Machine-learning estimates, not calculations

- α-Al2O3, arsenic atom occupying an oxygen site paired with a nitrogen interstitial: surrogate HSE06 reaction energy gain for As_O(+3) + N_i(+2) → As_O–N_i(+5) -0.15 eV